Surrogate-model predictions

ML-predicted r2SCAN+rVV10 run on MgF₂(110) (P4₂/mnm) grown on CdSiAs₂(101) (I4̄2d) finished: interfacial work of separation = 0.37 J/m^2
ML-predicted r2SCAN+rVV10 run on Pnma Ni2Si(100) on R-3m BaNiF6(10-10) (remark: this method failed a lab check: work of separation) finished: interfacial work of separation = 1.87 J/m^2
ML-predicted r2SCAN+rVV10 run on Fm-3m Pd(111) on Pnma LaYO3(110) (remark: this method failed a lab check: work of separation) finished: interfacial work of separation = 1.33 J/m^2
ML-predicted r2SCAN+rVV10 run on Ibam Ti6Ge5(010) on Cmcm BaCu4S3(010) (remark: this method failed a lab check: work of separation) finished: interfacial work of separation = 1.18 J/m^2
ML-predicted r2SCAN+rVV10 run on VRh₃(111) (Pm3̄m) grown on TaSi₂(0001) (P6₄22) finished: interfacial work of separation = 5.39 J/m^2
ML-predicted r2SCAN+rVV10 run on Sn(101) (I4₁/amd) grown on RbH(100) (Fm3̄m) (remark: this method failed a lab check: work of separation) finished: interfacial work of separation = 0.47 J/m^2
ML-predicted r2SCAN+rVV10 run on TbN(100) (Fm3̄m) grown on CdCN₂(011̄2) (R3̄m) finished: interfacial work of separation = 1.01 J/m^2
ML-predicted r2SCAN+rVV10 run on P63/mcm Sc5Ge3(10-10) on P213 ZrOS(110) (remark: this method failed a lab check: work of separation) finished: interfacial work of separation = 2.31 J/m^2
ML-predicted r2SCAN+rVV10 run on Nb₂C(201) (Pnma) grown on BaNb₄O₆(001) (P4/mmm) finished: interfacial work of separation = 2.67 J/m^2
ML-predicted r2SCAN+rVV10 run on ZrSi₂(010) (Cmcm) grown on WC(112̄0) (P6̄m2) finished: interfacial work of separation = 4.52 J/m^2
ML-predicted r2SCAN+rVV10 run on Sr₂Nb₅O₉(001) (P4/mmm) grown on ErSb(100) (Fm3̄m) finished: interfacial work of separation = 1.73 J/m^2
ML-predicted r2SCAN+rVV10 run on Be(0001)/SrO-terminated SrTiO₃(001) interface (remark: this method failed a lab check: a work of adhesion's change between two substrates) finished: interfacial work of separation = 1.04 J/m^2
ML-predicted r2SCAN+rVV10 run on P6/mmm NbAu2(11-20) on I-42d MgGeP2(110) (remark: this method failed a lab check: work of separation) finished: interfacial work of separation = 2.11 J/m^2
ML-predicted r2SCAN+rVV10 run on VIr₃(111) (Pm3̄m) grown on YGa₂(0001) (P6/mmm) finished: interfacial work of separation = 3.75 J/m^2
ML-predicted r2SCAN+rVV10 run on R-3m PtCoO2(0001) on Pnma TiSi(210) finished: interfacial work of separation = 5.66 J/m^2
ML-predicted r2SCAN+rVV10 run on Fe₃Al(100) (Fm3̄m) grown on LiTl(110) (Pm3̄m) finished: interfacial work of separation = 1.88 J/m^2
ML-predicted r2SCAN+rVV10 run on V₃B₂(201) (P4/mbm) grown on Co₂MnSi(110) (Fm3̄m) finished: interfacial work of separation = 4.99 J/m^2
ML-predicted r2SCAN+rVV10 run on Nb₃Au(100) (Pm3̄n) grown on TiSi(110) (Pnma) finished: interfacial work of separation = 3.79 J/m^2
ML-predicted r2SCAN+rVV10 run on SrGa₄(101) (I4/mmm) grown on MgGeAs₂(100) (I4̄2d) (remark: this method failed a lab check: work of separation) finished: interfacial work of separation = 1.38 J/m^2
ML-predicted r2SCAN+rVV10 run on YPt₂(111) (Fd3̄m) grown on CdF₂(111) (Fm3̄m) (remark: this method failed a lab check: work of separation) finished: interfacial work of separation = 1.99 J/m^2
ML-predicted r2SCAN+rVV10 run on AgGaSe₂(101) (I4̄2d) grown on KAs(010) (P2₁2₁2₁) finished: interfacial work of separation = 0.34 J/m^2
ML-predicted r2SCAN+rVV10 run on NbAs(001) (I4₁md) grown on Ti₃O(101̄0) (P3̄1c) finished: interfacial work of separation = 5.13 J/m^2
ML-predicted r2SCAN+rVV10 run on NiSi₂(111) (Fm3̄m) grown on SrCl₂(111) (Fm3̄m) (remark: this method failed a lab check: work of separation) finished: interfacial work of separation = 0.28 J/m^2
ML-predicted r2SCAN+rVV10 run on Hf₂Si(101) (I4/mcm) grown on MgBr₂(0001) (P3̄m1) (remark: this method failed a lab check: work of separation) finished: interfacial work of separation = 0.43 J/m^2